Estimates for ideal, clean interfaces

Q: What does ML-predicted r2SCAN+rVV10 give for a film of Ni₃C (01-12) [R-3c] on Cs (110) [Im-3m]?
A: The work of separation W_sep is 1.19 J m⁻².

Q: What does ML-predicted r2SCAN+rVV10 give for Fm-3m Cu(110) on P-31m CaSb2O6(10-11) (remark: this method failed a lab check: work of separation)?
A: The work of separation W_sep is 1.49 J m⁻².

Task: estimate the ML-predicted r2SCAN+rVV10 result for a film of Y₂C₃ (110) [I-43d] on CoPt (101) [P4/mmm].
Answer: work of separation W_sep 2.76 J m⁻²

Task: estimate the ML-predicted r2SCAN+rVV10 result for a film of Au (110) [Fm-3m] on Th (100) [Fm-3m].
Answer: work of separation W_sep 3.61 J m⁻²

Q: What does ML-predicted r2SCAN+rVV10 give for a film of Mo₃Si (110) [Pm-3n] on BaAgSb (10-10) [P6₃/mmc] (remark: this method failed a lab check: work of separation)?
A: The work of separation W_sep is 1.83 J m⁻².

Q: What does ML-predicted r2SCAN+rVV10 give for Fm-3m TaN(100) on Pm-3m NbRh3(100)?
A: The work of separation W_sep is 3.93 J m⁻².

Task: estimate the ML-predicted r2SCAN+rVV10 result for a film of GeSb₂Te₄ (0001) [R-3m] on GaSb (111)A [F-43m].
Answer: work of separation W_sep 0.44 J m⁻²

Q: What does ML-predicted r2SCAN+rVV10 give for a film of Ta₄AlC₃ (0001) [P6₃/mmc] on Ni₃S₂ (01-12) [R32]?
A: The work of separation W_sep is 3.76 J m⁻².

Q: What does ML-predicted r2SCAN+rVV10 give for a film of AuSn (10-10) [P6₃/mmc] on BaWO₄ (001) [I4₁/a] (remark: this method failed a lab check: work of separation)?
A: The work of separation W_sep is 0.39 J m⁻².

Task: estimate the ML-predicted r2SCAN+rVV10 result for a film of Gd₂BiO₂ (103) [I4/mmm] on HoHg (111) [Pm-3m].
Answer: work of separation W_sep 1.91 J m⁻²

Task: estimate the ML-predicted r2SCAN+rVV10 result for a film of CrB₄ (100) [Pnnm] on CoSn (10-10) [P6/mmm].
Answer: work of separation W_sep 4.11 J m⁻²

Task: estimate the ML-predicted r2SCAN+rVV10 result for a film of PrHg (110) [Pm-3m] on Mg₂SiO₄ (101) [Pnma] (remark: this method failed a lab check: work of separation).
Answer: work of separation W_sep 1.53 J m⁻²